formula	space group	theory	result
Mg₂Sc₆N	Fm3̄m	ML-r2SCAN meta-GGA	magnetic moment 0.046 μB per atom
Pnma Ni2Si(001) on Fm-3m NaCl(100)	-	ML-r2SCAN+rVV10	interface dipole 1.34 eV